Estimates, from a fitted model

ML-estimated lattice parameter a [Å]
Mn2ScSi2 [#139]: 3.76
Sr3NaIr0.5V0.5O6 [#167]: 10.2
Ag3GdGe2O7 [#193]: 9.1
Co2SiIr5C2 [#127]: 7.2
Cd0.01TePb0.99 [#225]: 6.6
Ag0.94K0.06BiSe1.2S0.4Te0.4 [#225]: 5.41
Na2Ti2Bi2O [I4/mmm]: 4.25
TmRu2 [Fd-3m]: 6.5
PdFeSi6 [#204]: 7.2
Al8Mg4Ho [#139]: 8.3
Fe4Al3As6H3O18 [#199]: 9.6
CuFNaTe [#129]: 3.87
SiPd5 [P6/mmm]: 4.92
Sc6Si0.1Sn1.9O [#164]: 6.4
CaGePd [P-62m]: 6.8
EuMgGa [P-62m]: 7.4
Ni2SmSb2 [#139]: 4.35
H3Sm2N [#88]: 5.90
Au2SnLu [#225]: 6.8
LiInGe [F-43m]: 6.3
MnEr4S6O [#186]: 8.3
Sr2Al3LuO8 [#224]: 9.0
CoZn0.8Si0.2 [#198]: 4.44
Sm4Ge2Te3O7 [#141]: 7.1